These calculated values have been blurred a little, so none is exact

Compound & Space group & System & Functional & Remark & Result \\
\hline
monoclinic ZrO2 & - & Ga on Zr's site next to Ta on Zr's site & approximate HSE06 & - & association energy for Ga_Zr(-1) + Ta_Zr(0) → Ga_Zr–Ta_Zr(-1) 0.04 eV \\
α-Al2O3 & - & Ga_Al substitution beside substitutional Cl on the O sublattice & approximate HSE06 & - & charge-conserving binding energy for Cl_O(+1) + Ga_Al(+1) → Cl_O–Ga_Al(+2) 0.03 eV \\
wurtzite GaN & - & Ca_Ga-V_Ga complex & approximate HSE06 & the host may rearrange around Ca_Ga–v_Ga(-1); Ca_Ga–v_Ga can rearrange into a lower defect & pair binding energy at total charge -1 0.69 eV \\
Cu2O & Pn-3m & nearest-neighbor pair of substitutional nitrogen on the oxygen sublattice and a N_O substitution & approximate HSE06 & - & pair binding energy (N_O(0) + N_O(+1) → N_O–N_O(+1)) 0.48 eV \\
hafnon (HfSiO4) & - & substitutional F on the O site directly beside a vacancy on the Hf sublattice & approximate HSE06 & the host may rearrange around F_O–v_Hf(+1) & binding energy of the +1 complex 1.27 eV \\
monoclinic HfO2 & - & Lu on Hf's site next to W on Hf's site & approximate HSE06 & - & complex binding energy, Lu_Hf(-1) + W_Hf(+1) → Lu_Hf–W_Hf(0) 0.39 eV \\
α-quartz SiO2 & - & substitutional As on the Si site immediately neighbouring the Al-on-Si substitution & approximate HSE06 & - & energy released by the reaction Al_Si(-1) + As_Si(+1) → Al_Si–As_Si(0) 0.97 eV \\
diamond cubic Si & Fd-3m & Ge in place of one Si atom paired with an extra, interstitial Fe atom & approximate HSE06 & - & binding energy (positive if they attract) (Ge_Si(0) + Fe_i(0) → Ge_Si–Fe_i(0)) -0.33 eV \\